Estimates for ideal, clean interfaces

1. Ti3Se4(10-10)/Pd2Si(10-10): ML-estimated r²SCAN+rVV10 separation work 1.78 J m-2
2. Sc(0001) deposited on PdCoO2(01−12): ML-estimated r²SCAN+rVV10 (remark: this method has passed no lab check, and failed one on pairs that react) ideal work of separation (W_sep) 4.17 J m-2
3. VB(010)/CuGaS2(103): ML-estimated r²SCAN+rVV10 (remark: this method failed a lab check: work of separation) separation work 2.64 J m-2
4. NiSb(0001)/Ti2GaC(0001): ML-estimated r²SCAN+rVV10 separation work 4.08 J m-2